Machine-learned estimates follow: all values approximate what the named method would give, and none is a calculation or measurement. Some random noise has been added.

Within the estimated HSE06 approximation, the E_bind (neutral pair from neutral constituents, positive means attraction) for a P–Zr defect pair (P_Sb–Zr_Ga) in GaSb takes the value 1.0 eV.
The interstitial trapping energy (energy before capture minus energy after, neutral charge states throughout) for the complex formed when an interstitial Hf atom joins a complex of one vacancy and four Bi on adjoining lattice sites in α-germanium, according to estimated HSE06, is 1.0 eV.
The estimated HSE06 number for the pairing energy (neutral pair from neutral constituents, isolated defects minus complex) of Ga on Ge's site next to interstitial Cu in diamond-cubic Ge (Fd-3m) is about 1.2 eV.
Property: film-substrate work of separation (including relaxation, with the impurity remaining on the surface where it is more stable); system: the W(110)/NbC(110) (rock salt type) junction incorporating an amount of F equivalent to 0.83 ML (remark: not checked against measurements); estimated r²SCAN value: about 1.30 J m-2.
